These calculated values have been blurred a little, so none is exact.

Note that the approximate HSE06 hybrid DFT charge-state transition level (0/−1) under the CBM for N on C's site next to a vacancy of C in 3C-SiC (F-43m) is 0.6 eV.
Approximate HSE06 hybrid DFT donor ionization energy (+1/0) for Al on Si's site next to a vacancy of Si in 4H-SiC (P63mc) (remark: Al_Si–v_Si(+1) can rearrange into a lower defect; Al_Si–v_Si(0) can rearrange into a lower defect; Al_Si–v_Si can rearrange into a lower defect; at or just beyond a band edge in HSE06): 3.08 eV.
Q: What is the approximate HSE06 hybrid DFT charge-state transition level (−1/−2) under the CBM for Mg on Si's site next to interstitial F in alpha-quartz SiO2 (P3221) (remark: Mg_Si–F_i(-1) can rearrange into a lower defect; Mg_Si–F_i can rearrange into a lower defect)? A: about 4.7 eV.
Entry for the zirconium–hydrogen complex (Zr_{Al}–H_{i}) in wurtzite aluminum nitride (#186): approximate HSE06 hybrid DFT charge-state transition level (+2/0) under the CBM = 3.5 eV.
Density functional theory with approximate HSE06 hybrid DFT puts the charge-state transition level (0/−1) under the CBM for the beryllium–fluorine complex (Be_{Si}–F_{i}) in 4H-silicon carbide (remark: Be_Si–F_i can rearrange into a lower defect) at 2.39 eV.
Modelling the boron–vacancy complex (B_{Si}–V_{Si}) in 4H-silicon carbide (remark: B_Si–v_Si(0) can rearrange into a lower defect; B_Si–v_Si can rearrange into a lower defect) with approximate HSE06 hybrid DFT, one finds that the charge-state transition level (0/−1) under the CBM is about 2.4 eV.
Q: What is the approximate HSE06 hybrid DFT charge-state transition level (+5/+4) under the CBM for N on O's site next to Ti on Zr's site in monoclinic ZrO2 (P21/c) (remark: N_O–Ti_Zr(+5) may not be converged)? A: about 4.65 eV.
The entry for the carbon–hydrogen complex (C_{O}–H_{i}) in monoclinic gallium oxide (remark: C_O–H_i(+5) may not be converged; the host may rearrange around C_O–H_i(+5)) records the approximate HSE06 hybrid DFT charge-state transition level (+5/+3) under the CBM as 2.5 eV.
The approximate HSE06 hybrid DFT number for the charge-state transition level (+2/+1) under the CBM of the fluorine–lithium complex (F_{O}–Li_{Ga}) in β-gallium oxide is about 3.50 eV.
